Lu2Sc2C3 in I213, (211) surface, from the bulk band edges by ML-HSE06 => E_vac − E_VBM 3.32 eV
cubic Mn1 Ta1 Te1 in F-43m, (110)-oriented surface, from the bulk band edges by ML-HSE06 => E_vac − E_VBM 4.22 eV
monoclinic Al1 F1 O5 Se2 in P2/c, (010)-oriented surface, from the bulk band edges by ML-r2SCAN => E_vac − E_VBM 8.04 eV
orthorhombic Ag2 Cd1 Ge1 S4 in Pna2₁, (110)-oriented surface, from the bulk band edges by ML-r2SCAN => E_vac − E_VBM 5.96 eV
cubic Ce1 O2 in Fm-3m, (111)-oriented surface, from the bulk band edges by ML-r2SCAN => E_vac − E_VBM 6.70 eV
monoclinic Nb6 O21 Sr2 Te2 in C2/m, (110)-oriented surface, from the bulk band edges by ML-HSE06 => E_vac − E_VBM 7.91 eV
Na4AlIn3Bi4Sb12 in Cmc21, (110) surface, from the bulk band edges by ML-r2SCAN => E_vac − E_VBM 4.43 eV
BaKScSeS2 in Cmcm, (011) surface, from the bulk band edges by ML-r2SCAN => E_vac − E_VBM 4.89 eV